# Properties predicted by machine learning for possibly hypothetical materials (not simulated directly)

According to ML-DD-r²SCANH with spin-orbit coupling, Ba₂Hf₇O₁₆ (space group P3̄1c) has a predicted Eg of 6.74 eV.
According to ML-hybrid DFT (HSE06), CaCu₂O₈V₂ (space group I4̄2d) has a predicted Eg of 3.65 eV.
At the ML-hybrid DFT (HSE06) level, C₄₀Si₃₉Ti (space group Pm) shows a predicted Eg of 2.86 eV.
At the ML-hybrid DFT (HSE06) level, As₂LuRb₃ (space group Ibam) shows a predicted Eg of 1.31 eV.
At the ML-hybrid DFT (HSE06) level, Br₈F₃Gd₄K (space group Pna2₁) shows a predicted Eg of 1.80 eV.
According to ML-hybrid DFT (HSE06), Cu₃O₁₂Te₂Zn₃ (space group I2₁3) has a predicted Eg of 3.38 eV.
According to ML-hybrid DFT (HSE06), O₈SnTi₃ (space group Pmma) has a predicted Eg of 3.37 eV.
At the ML-hybrid DFT (HSE06) level, Br₆MnSr₂ (space group P2₁/c) shows a predicted Eg of 4.88 eV.
According to ML-hybrid DFT (HSE06), AlCGaO (space group R3̄m) has a predicted Eg of 1.84 eV.
At the ML-hybrid DFT (HSE06) level, Mg₁₀MnPbSe₁₂ (space group P2₁) shows a predicted Eg of 2.49 eV.
According to ML-hybrid DFT (HSE06), N₁₆Na₃Ta₃W₈ (space group R3̄m) has a predicted Eg of 0.00 eV.
At the ML-hybrid DFT (HSE06) level, BaEuF₂Mg₂Se₂ (space group P4mm) shows a predicted Eg of 1.90 eV.